# Learned estimates of DFT results

We ran ML-r2SCAN+rVV10 with HSE06 band edges on rhombohedral KNdTe2(10-11) on top of hexagonal CdSe(11-20) (remark: 4f levels left out) and found that its valence band discontinuity ΔEv (positive if higher in the film) is 0.66 eV.

When the Al(In) alloy at 900 K is calculated with ML-DFT-r2SCAN, the grain boundary segregation free energy is -0.49 eV.

We ran ML-DFT-r2SCAN on a single nickel impurity atom in titanium (Ti) (P6/mmm, No. 191) and found that its ΔH_sol (elemental solute reference) is 0.23 eV.

We ran ML-r2SCAN+rVV10 on AgMg(110) bonded to BaO(110) (remark: this method failed a lab check) and found that its reversible work per unit area to separate the interface into two free surfaces is 1.13 J/m².

We ran ML-DFT-HSE06 on an Ag-on-Zn antisite in InZn3AgS5 (P1, No. 1) (remark: further charges may be stable) and found that its (0/-) defect level above the top of the valence band is 0.39 eV.

When stannite SnCoAg2S4 is calculated with ML-r2SCAN and PBEsol+U, the static dielectric constant is 11.2.

We ran ML-r2SCAN with HSE06 band edges on a Mg-for-Y substitution in yttrium monoaluminate (YAlO3) (P63/mmc, No. 194) (at the allowed chemical potentials that minimize its formation energy) (remark: further charges may be stable) and found that its E_form (EF at midgap) is 0.52 eV.

We ran ML-DFT-r2SCAN on LiNbZn6 (Fm-3m) and found that its predicted energy gap is 0.00 eV.

We ran ML-HSE06 + spin-orbit coupling on the InGaP (81.25% In)/AlAs0.3125P0.1875Sb0.5 heterojunction on a (001) InSb substrate (remark: this method failed a lab check) and found that its valence band discontinuity ΔEv (positive if higher in the first layer) is -0.12 eV.

We ran ML-r2SCAN+U on Ba8LaPu4W3O24 (P1) and found that its predicted energy gap is 0.72 eV.

We ran ML-DFT-r2SCAN on amorphous Si84Sc16 oxide (remark: a learned potential made the glass) and found that its formation energy per atom is -3.01 eV/atom.

We ran ML-r2SCAN+U on GdCo6Cu7O14 (R-3, No. 148) and found that its bulk modulus K is 181 GPa.

We ran ML-HSE06 + spin-orbit coupling on the AlGaAs (18.75% Al)/InAlAs (6.25% In) heterojunction on a (110) InP substrate (remark: this method failed a lab check) and found that its valence band discontinuity ΔEv (positive if higher in the first layer) is 0.41 eV.

When a single iridium impurity atom in bcc columbium is calculated with ML-DFT-r2SCAN, the ΔH_sol (elemental solute reference) is -1.84 eV.

We ran ML-r2SCAN+U and HSE06 on AgCo2KO4 (Cmc21, No. 36) and found that its static dielectric constant is 9.0.

When the ErS/Ga2AsSb(001) interface is calculated with ML-DFT-r2SCAN, the interfacial energy σ is 0.21 J/m².

When interstitial Bi in La4BiO4I (C2/m) is calculated with ML-r2SCAN with HSE06 band edges (remark: further charges may be stable), the (+/0) defect level above the top of the valence band is 0.32 eV.

We ran ML-r2SCAN+rVV10 on C16H16N2O4 (P-1, No. 2) (at 300 kelvin) and found that its κL (isotopically pure) is 1.89 W/(m K).

When orthorhombic BaCO3(101) on top of orthorhombic CdP2(100) is calculated with ML-r2SCAN+rVV10 with HSE06 band edges, the valence band discontinuity ΔEv (positive if higher in the film) is -2.64 eV.

When GaCu2Rh8 (C2/m, No. 12) is calculated with ML-DFT-r2SCAN, the room-temperature resistivity is 39.6 uOhm cm.

We ran ML-DFT-r2SCAN on yttrium vanadate (YVO4) (I41/a, No. 88) and found that its high-frequency dielectric constant is 4.64.

We ran an ML model of the study of adsorption in HSE06 (starting from r2SCAN's structures) on the Pd7Sn7ScS16(10-10) surface (P-6m2, No. 187) and found that its Ead of N using HSE06 is 1.47 eV.

When Ba2Al2Se5 (R-3m) is calculated with ML-r2SCAN+rVV10, the modulus of rigidity (G) is 13.3 GPa.

We ran ML-r2SCAN with HSE06 band edges on Y3Si5 on β-Ga2O3(010) (remark: this method failed a lab check) and found that its n-SBH is 0.04 eV.